Zr3PtZn3Ga2 (P-62m)
functional: ML-r2SCAN meta-GGA
cohesive energy: 4.32 eV/atom

Ge3Al2S (P63/mmc)
functional: ML-r2SCAN meta-GGA
cohesive energy: 4.01 eV/atom

Ti2VZn (P4/mmm)
functional: ML-r2SCAN meta-GGA
cohesive energy: 4.01 eV/atom

LaYSi2 (Cmcm)
functional: ML-r2SCAN meta-GGA
cohesive energy: 5.16 eV/atom

La13Al2 (P-1)
functional: ML-r2SCAN meta-GGA
cohesive energy: 4.00 eV/atom

DyHf4Co5 (P4/mmm)
functional: ML-r2SCAN meta-GGA
cohesive energy: 5.71 eV/atom

CsLi17Nb18O36 (Pm)
functional: ML-r2SCAN meta-GGA
cohesive energy: 5.93 eV/atom

Sr3PdMg3Ge2 (P-62m)
functional: ML-r2SCAN meta-GGA
cohesive energy: 3.02 eV/atom